{"formula": "PrTl3ZnSi29", "sg": "P3m1", "case": "(10-13) surface", "xc": "ML-r2SCAN+rVV10", "WF [eV]": 4.47}
{"formula": "TiTe", "sg": "P6₃/mmc", "case": "(101̄2) facet", "xc": "ML-DFT-PBEsol", "WF [eV]": 3.81}
{"formula": "Cd4InO5", "sg": "I4/m", "case": "(310) surface", "xc": "ML-DFT (r2SCAN)", "WF [eV]": 3.43}
{"formula": "LuZn₂Fe₁₃B₃", "sg": "F4̄3m", "case": "(100) facet", "xc": "ML-DFT (r2SCAN)", "WF [eV]": 4.10}
{"formula": "Lu₅In₃", "sg": "P6₃/mcm", "case": "(0001) facet", "xc": "ML-DFT (r2SCAN)", "WF [eV]": 3.13}
{"formula": "RuO₂", "sg": "P4₂/mnm", "case": "(111) facet", "xc": "ML-DFT (r2SCAN)", "WF [eV]": 5.37}
{"formula": "Mn₄Co₅Ga", "sg": "R3̄m", "case": "(011̄2) facet", "xc": "ML-DFT (r2SCAN)", "WF [eV]": 4.22}
{"formula": "Ta₃Ge", "sg": "Cmcm", "case": "(010) facet", "xc": "ML-DFT (r2SCAN)", "WF [eV]": 4.46}
{"formula": "CaTb3Zn8Pt4", "sg": "P-3", "case": "(01-11) surface", "xc": "ML-DFT (r2SCAN)", "WF [eV]": 3.50}
{"formula": "Ag₂MnBi₂Se₆", "sg": "C2/m", "case": "(010) facet", "xc": "ML-DFT (r2SCAN)", "WF [eV]": 5.14}
{"formula": "BaAgGaSn₂", "sg": "I4̄m2", "case": "(1110) facet", "xc": "ML-DFT (r2SCAN)", "WF [eV]": 3.63}
{"formula": "Ga₇Y₁₃", "sg": "P3̄m1", "case": "(0001) facet", "xc": "ML-DFT (r2SCAN)", "WF [eV]": 2.84}